A fitted model's guesses for materials that may not exist:

Calculations on the interface of PbSnO3 with PbTiO3, (001) orientation, at the in-plane lattice constant of NdGaO3 with an ML model of a dielectric-dependent hybrid+SOC (remark: this method failed a lab check) yield a valence band step from PbTiO3 to PbSnO3 of -0.59 eV.
Calculations on the interface of β-(Al0.375Ga0.625)2O3 with β-(Al0.75Ga0.25)2O3, (010) orientation, at the in-plane lattice constant of β-Ga2O3 with an ML model of a dielectric-dependent hybrid+SOC (remark: this method failed a lab check) yield a valence band step from β-Al1.5Ga0.5O3 to β-Al0.75Ga1.25O3 of 0.15 eV.
Calculations on LaAl0.75Sc0.25O3/Sr0.5Ca0.5Hf0.25Sn0.75O3 on SrTiO3(001) with an ML model of a dielectric-dependent hybrid+SOC (remark: this method failed a lab check) yield a valence band step from Sr0.5Ca0.5Hf0.25Sn0.75O3 to LaAl0.75Sc0.25O3 of 0.69 eV.
Calculations on the interface of BaHf0.25Ti0.75O3 with LaLuO3, (001) orientation, at the in-plane lattice constant of BaZr0.5Sn0.5O3 with an ML model of a dielectric-dependent hybrid+SOC (remark: this method failed a lab check) yield a valence band step from LaLuO3 to BaHf0.25Ti0.75O3 of -0.11 eV.
With an ML model of a dielectric-dependent hybrid+SOC, we obtain for the interface of PbHfO3 with LaGa0.75In0.25O3, (001) orientation, at the in-plane lattice constant of LaScO3 (remark: this method failed a lab check) a valence band step from LaGa0.75In0.25O3 to PbHfO3 of 0.85 eV.
Calculations on the interface of Sr0.5Ca0.5Zr0.75Hf0.25O3 with NaTa0.5Sb0.5O3, (001) orientation, at the in-plane lattice constant of NdGaO3 with an ML model of a dielectric-dependent hybrid+SOC (remark: this method failed a lab check) yield a valence band step from NaTa0.5Sb0.5O3 to Sr0.5Ca0.5Zr0.75Hf0.25O3 of 0.36 eV.
Calculations on SrHfO3/CaSnO3 on LaLu0.75Y0.25O3(001) with an ML model of a dielectric-dependent hybrid+SOC (remark: this method failed a lab check) yield a valence band step from CaSnO3 to SrHfO3 of 0.14 eV.
With an ML model of a dielectric-dependent hybrid+SOC, we obtain for β-In0.5Ga1.5O3/β-Al0.75In0.25GaO3 on β-AlGaO3(−201) (remark: this method failed a lab check) a valence band step from β-Al0.75In0.25GaO3 to β-In0.5Ga1.5O3 of 0.29 eV.
Calculations on KNbO3/NaTaO3 on SrZr0.75Hf0.25O3(001) with an ML model of a dielectric-dependent hybrid+SOC (remark: this method failed a lab check) yield a valence band step from NaTaO3 to KNbO3 of 0.25 eV.
With an ML model of a dielectric-dependent hybrid+SOC, we obtain for the interface of SrZrO3 with PbZr0.25Ge0.75O3, (001) orientation, at the in-plane lattice constant of KNbO3 (remark: this method failed a lab check) a valence band step from PbZr0.25Ge0.75O3 to SrZrO3 of -1.25 eV.
With an ML model of a dielectric-dependent hybrid+SOC, we obtain for BaSnO3/LaScO3 on SrTiO3(001) (remark: this method failed a lab check) a valence band step from LaScO3 to BaSnO3 of -0.78 eV.
With an ML model of a dielectric-dependent hybrid+SOC, we obtain for the interface of LaAl0.25Lu0.75O3 with La0.5Bi0.5Al0.25In0.75O3, (001) orientation, at the in-plane lattice constant of LaScO3 (remark: this method failed a lab check) a valence band step from La0.5Bi0.5Al0.25In0.75O3 to LaAl0.25Lu0.75O3 of -0.26 eV.